Machine-learning estimates, not calculations

We ran ML-predicted r2SCAN+rVV10 on a cubic ScAl3(111)/hexagonal Zn(0001) stack and found that its work of separation per unit area is 1.64 J/m². We ran ML-predicted r2SCAN+rVV10 on a hexagonal Yb3Si5(10-11)/cubic MgCu2(110) stack and found that its work of separation per unit area is 2.32 J/m². We ran ML-predicted r2SCAN+rVV10 on a TaN(10-11) [P-6m2]/tetragonal Fe2B(101) stack and found that its work of separation per unit area is 4.09 J/m². We ran ML-predicted r2SCAN+rVV10 on I4/mcm CoSn2(101) on Pm-3m NdCd(100) and found that its work of separation per unit area is 2.48 J/m². We ran ML-predicted r2SCAN+rVV10 on a cubic Ba3SnO(110)/cubic PrMg2(110) stack and found that its work of separation per unit area is 0.89 J/m². When a hexagonal Ti2InN(10-10)/orthorhombic Mo2C(101) stack is calculated with ML-predicted r2SCAN+rVV10, the work of separation per unit area is 3.02 J/m². We ran ML-predicted r2SCAN+rVV10 on Al2O3(0001) (corundum type) covered by Li(110) (remark: this method failed a lab check: a work of adhesion's change between two substrates) and found that its interface separation energy is 1.96 J/m². We ran ML-predicted r2SCAN+rVV10 on Pm-3m LuMg(100) on Fm-3m NaBr(100) (remark: this method failed a lab check: work of separation) and found that its work of separation per unit area is 0.44 J/m². We ran ML-predicted r2SCAN+rVV10 on Pm-3m TbHg(111) on Fm-3m KCl(110) (remark: this method failed a lab check: work of separation) and found that its work of separation per unit area is 0.55 J/m². When a cubic LaMg(110)/TaN(10-10) [P-62m] stack is calculated with ML-predicted r2SCAN+rVV10, the work of separation per unit area is 3.25 J/m². We ran ML-predicted r2SCAN+rVV10 on a tetragonal Hf3Te2(001)/tetragonal TiAl3(001) stack and found that its work of separation per unit area is 1.62 J/m². We ran ML-predicted r2SCAN+rVV10 on Sr-ended cubic perovskite-type SrVO3(001) covered by Y(0001) (remark: this method has passed no lab check, and failed one on pairs that react) and found that its interface separation energy is 1.36 J/m². We ran ML-predicted r2SCAN+rVV10 on a hexagonal Pr(0001)/rhombohedral Ba3P2O8(0001) stack (remark: this method failed a lab check: work of separation) and found that its work of separation per unit area is 0.54 J/m². We ran ML-predicted r2SCAN+rVV10 on a cubic HfMo2(100)/cubic YPt2(100) stack and found that its work of separation per unit area is 5.11 J/m². When a cubic Nb(110)/cubic Na3OCl(110) stack is calculated with ML-predicted r2SCAN+rVV10 (remark: this method failed a lab check: work of separation), the work of separation per unit area is 1.25 J/m². When a cubic HfW2(110)/rhombohedral RbNdSe2(10-14) stack is calculated with ML-predicted r2SCAN+rVV10 (remark: this method failed a lab check: work of separation), the work of separation per unit area is 1.7 J/m². We ran ML-predicted r2SCAN+rVV10 on SiO2(101) (α-cristobalite type) covered by Ca(111) (remark: this method failed a lab check: a work of adhesion's change between two substrates) and found that its interface separation energy is 0.76 J/m². When a cubic LuRh2(100)/cubic TiRu(111) stack is calculated with ML-predicted r2SCAN+rVV10, the work of separation per unit area is 4.33 J/m². We ran ML-predicted r2SCAN+rVV10 on a hexagonal Zr(10-10)/hexagonal TaGe2(10-10) stack and found that its work of separation per unit area is 4.6 J/m². When a hexagonal Mg(10-10)/orthorhombic SrSn(001) stack is calculated with ML-predicted r2SCAN+rVV10, the work of separation per unit area is 1.04 J/m². We ran ML-predicted r2SCAN+rVV10 on an orthorhombic NiSb2(110)/trigonal BaSb2O6(10-11) stack (remark: this method failed a lab check: work of separation) and found that its work of separation per unit area is 0.88 J/m². We ran ML-predicted r2SCAN+rVV10 on a hexagonal SrIn2P2(0001)/tetragonal ZrO2(101) stack and found that its work of separation per unit area is 1.03 J/m². We ran ML-predicted r2SCAN+rVV10 on a tetragonal MnIr(110)/orthorhombic BaPd(111) stack and found that its work of separation per unit area is 2.41 J/m². We ran ML-predicted r2SCAN+rVV10 on Fd-3m Ge(100) on P4/nmm SrTiN2(001) and found that its work of separation per unit area is 1.71 J/m². When a hexagonal Ti3SiC2(10-12)/rhombohedral NaRhO2(10-14) stack is calculated with ML-predicted r2SCAN+rVV10 (remark: this method failed a lab check: work of separation), the work of separation per unit area is 2.98 J/m². We ran ML-predicted r2SCAN+rVV10 on a tetragonal Ta2Ni(110)/cubic CoSi(110) stack and found that its work of separation per unit area is 4.92 J/m². We ran ML-predicted r2SCAN+rVV10 on I-4 Zr3Te(100) on P-6m2 LiPd(10-10) and found that its work of separation per unit area is 3.18 J/m². When Pnma Ru4Si3(001) on P6/mmm TiB2(0001) is calculated with ML-predicted r2SCAN+rVV10, the work of separation per unit area is 5.54 J/m². When a tetragonal Hf3Si2(100)/monoclinic ScTaO4(010) stack is calculated with ML-predicted r2SCAN+rVV10 (remark: this method failed a lab check: work of separation), the work of separation per unit area is 1.98 J/m². When a cubic Pt(110)/cubic HfRu(100) stack is calculated with ML-predicted r2SCAN+rVV10, the work of separation per unit area is 6.26 J/m². We ran ML-predicted r2SCAN+rVV10 on a tetragonal Zr5Te4(110)/monoclinic As2Te3(001) stack (remark: this method failed a lab check: work of separation) and found that its work of separation per unit area is 0.72 J/m². We ran ML-predicted r2SCAN+rVV10 on a cubic Au(110)/cubic Al(111) stack and found that its work of separation per unit area is 2.63 J/m².